Calculated results with some random noise added

rhombohedral LaAlO3 (R-3c), Sr on La's site next to a vacancy of Al
functional: approximate HSE06 hybrid DFT
remark: the host may rearrange around Sr_La–v_Al(0)
pairing energy (isolated defects minus complex) for neutral defects: 1.55 eV

monoclinic hafnium dioxide, S_{O}–Nb_{Hf} center
functional: approximate HSE06 hybrid DFT
remark: Nb_Hf–S_O(+7) may not be converged; a level of Nb_Hf–S_O may be missing
(+7/+5) thermodynamic transition level above the valence band edge: 0.45 eV

CuAu-I ordered InGaAs₂ (P4̄m2, tetragonal), Zn_{Ga}–S_{As} center, an ordered alloy
functional: approximate HSE06 hybrid DFT
pairing energy (isolated defects minus complex) for S_{As}[+1] + Zn_{Ga}[−1] → (S_{As}-Zn_{Ga})[0]: 0.08 eV

bixbyite In2O3 (Ia-3), Mo on In's site next to Sn on In's site
functional: approximate HSE06 hybrid DFT
pairing energy (isolated defects minus complex) for Fermi energy at mid-gap: -0.84 eV